Estimated by a model fitted to DFT

Formula  Symmetry  Case  Functional  Remark  Result
rhombohedral LaAlO3  -  Mg_Al-Cr_i pair  surrogate HSE06  -  energy lowering upon pairing, Mg_Al(-1) + Cr_i(+2) → Mg_Al–Cr_i(+1) 0.66 eV
β-Si3N4  P63/m  Ti on Si's site next to interstitial vanadium (V, which isn't a vacancy)  estimated HSE06 hybrid DFT  -  binding energy (positive if they attract) (between neutral defects) 1.69 eV
monoclinic ZrO2  P21/c  Na at a Zr site beside Mo on the Zr site  ML-HSE06  shallow levels aren't counted  position of the +2/+1 level above the VBM 0.25 eV
monoclinic HfO2  P21/c  F_O-Si_O complex  ML-predicted HSE06  shallow levels aren't counted  +7/+5 charge-state transition energy above the VBM 1.79 eV
InGaZnO4  P2/m  substitutional As on the Zn site and the Zn monovacancy on neighbouring sites, an ordered alloy  estimated HSE06  -  binding energy with pair and constituents neutral 4.31 eV
sinoite (Si2N2O)  -  N on O's site next to Ta on Si's site  ML-predicted HSE06  shallow levels aren't counted  ε(-1/-2) above the valence band maximum 5.62 eV
B4 ZnO  -  La_Zn-Zn_O pair  surrogate HSE06  shallow levels aren't counted  charge transition level (+5/+3) below the conduction band minimum 1.94 eV
Hf0.5Zr0.5O2 in hafnia's polar orthorhombic form, with Hf and Zr in alternate (001) planes  -  Ti at a site normally held by Hf and As on the Hf sublattice on neighbouring sites  surrogate HSE06  -  pair binding energy for a Fermi level at mid-gap 0.3 eV
4H-SiC  -  first-neighbour pair formed by a single O atom replacing C and Hf substituting for Si  ML-predicted HSE06  -  stabilization energy of the pair in Hf_Si(0) + O_C(0) → Hf_Si–O_C(0) 1.41 eV
α-quartz SiO2  -  Zr on Si's site next to interstitial Si  estimated HSE06  -  complex binding energy with E_F at the conduction band's bottom 0.81 eV
anatase TiO2  I41/amd  single K interstitial with interstitial Fe as its nearest neighbour  estimated HSE06  shallow levels aren't counted  position of the +4/+3 level above the VBM 1.49 eV
wurtzite GaN  -  Ge on Ga's site next to Y on Ga's site  estimated HSE06  -  stabilization energy of the pair in Ge_Ga(+1) + Y_Ga(0) → Ge_Ga–Y_Ga(+1) 0.06 eV
wurtzite AlN  -  Na atom at an interstitial site beside substitutional Ti on the Al sublattice  ML-predicted HSE06  shallow levels aren't counted  0/-1 level, VBM-referenced 5.52 eV
zinc-blende ZnTe  -  complex of a carbon atom occupying a zinc site and fluorine replacing a tellurium atom  surrogate HSE06  shallow levels aren't counted  charge transition level (+1/-1) below the conduction band minimum 0.79 eV
bulk 2H-WS2  -  C_S-Zn_W complex  ML-HSE06  -  charge-neutral pair binding energy 0.84 eV
wurtzite BeO  -  Si substituting for Be with a single P atom replacing O as its nearest neighbour  ML-estimated HSE06  shallow levels aren't counted  energy of the -1/-3 transition above the valence band top 8.84 eV
β-Ga2O3  -  extra Fe atom between lattice sites as a nearest neighbour of In on the Ga sublattice  surrogate HSE06  -  binding energy of the complex formed via In_Ga(0) + Fe_i(+2) → In_Ga–Fe_i(+2) -0.03 eV
α-Al2O3  R-3c  F_i-O_i complex  estimated HSE06  shallow levels aren't counted  -1/-3 level, VBM-referenced 4.52 eV
bixbyite Sc2O3  -  Y occupying one Sc site next to C substituting for O  surrogate HSE06  -  charge-conserving binding energy for C_O(-1) + Y_Sc(0) → C_O–Y_Sc(-1) 0.2 eV
silicon  -  Ti_Si substitution next to an extra, interstitial Li atom  surrogate HSE06  -  complex binding energy for total charge +1 0.17 eV
zinc-blende GaP  -  Mo on Ga's site next to Sc on Ga's site  estimated HSE06  -  defect-pair binding energy for Mo_Ga(+2) + Sc_Ga(0) → Mo_Ga–Sc_Ga(+2) 0.05 eV
bulk 2H-WSe2  -  F in interstitial configuration in the +1 charge state  estimated r2SCAN  -  kinetic barrier to long-range diffusion 1.35 eV
orthorhombic NiSi  -  vacancy-mediated B_Ni (V_Ni partner)  surrogate r2SCAN  -  energy barrier for diffusion (excluding formation) 1.93 eV
h-BN  P63/mmc  nearest-neighbor pair of substitutional Y on the B sublattice and a C_B substitution  surrogate HSE06  -  binding energy for C_B(+1) + Y_B(0) → C_B–Y_B(+1) 0.94 eV
cubic Y2O3  -  C at an interstitial site directly beside an interstitial H atom  ML-predicted HSE06  -  defect-pair binding energy for C_i(+4) + H_i(+1) → C_i–H_i(+5) -1.12 eV
diamond-cubic Ge  Fd-3m  single Cl atom replacing Ge immediately neighbouring a single Sb atom replacing Ge  ML-HSE06  shallow levels aren't counted  ε(+1/0) referenced to the valence band edge 0.46 eV
diamond (C)  -  complex of oxygen on the carbon site and interstitial carbon  ML-estimated HSE06  -  binding energy (positive if they attract) (O_C(-1) + C_i(-1) → O_C–C_i(-2)) 4.83 eV